Surrogate-model predictions for materials that may not exist (not simulated directly):

We ran ML-r2SCAN+rVV10 on stannite-type CuZn₂InSe₄ and found that its average lattice thermal conductivity κ_L at 300 K without isotope scattering (Boltzmann transport equation, r2SCAN) is 9 W/(m K).

When La₂MgSc₆Sb₄Rh₆ (space group Immm) is calculated with ML-r2SCAN meta-GGA, the predicted bandgap is 0.0 eV.

When Al2GeO5 (space group Cc) is calculated with ML-r2SCAN meta-GGA, the formation energy from the elements is -2.7 eV/atom.

When ScPdP(100) surface (space group Pnma) is calculated with ML-r2SCAN meta-GGA, the surface energy σ is 1.7 J m⁻².